The numbers that follow are not calculations or measurements: all are machine-learned estimates of what the specified method would give. Some random noise has been added.

If you need the dopant segregation energy (positive if the dopant prefers the semiconductor interior to every interface site) for interstitial Au sitting between the Y5Ge3 film and the Si(111) surface (remark: an idealized interface), ML-predicted r2SCAN gives about -2.76 eV.
Note that the ML-predicted r2SCAN dopant segregation energy (positive if the dopant prefers the semiconductor interior to every interface site) for In substituting for Ge located at the Ge(110)/IrSn2 (relaxed from COD 9009019) boundary (remark: an idealized interface) is -0.7 eV.
Next is the nearest-neighbour pair of Au at an interstitial site and a single As atom replacing O in HfO2 (Pca21) (remark: all defects neutral), where ML-predicted HSE06 puts the pair binding energy at 1.5 eV.
For Cl substituting for O immediately neighbouring a single F interstitial in α-Al2O3, the complex binding energy (sum of the two neutral formation energies minus that of the neutral pair) at the ML-predicted HSE06 level of theory is about 4.23 eV.
For the binding energy (cost of moving the two defects far apart, all species neutral) for B at an interstitial site next to interstitial Au in θ-Al2O3, the ML-predicted HSE06 value is 2.3 eV.
Evaluating the work of separation (relaxed separated slabs minus the joined interface, per unit area, with the impurity on its preferred side) for Sn(100) in contact with rutile-type SnO2(101) across an interface containing 2.8 O atoms per square nanometre (remark: this method failed a lab check: a work of adhesion's change between two substrates) with ML-predicted r2SCAN+rVV10 gives 1.26 J/m².
Method: ML-predicted r2SCAN+rVV10; property: relaxed film-substrate work of separation; structure: an interface holding N impurities at 6.8e14 cm⁻² between Ru(0001) and β-silicon nitride-type Si3N4(10-10) (remark: this method failed its lab check); value: about 2.4 J/m2.
With ML-predicted HSE06, the total binding energy for a vacant site bordered by one C and one Te in substitutional positions in Si (remark: all defects neutral) is 3.7 eV.
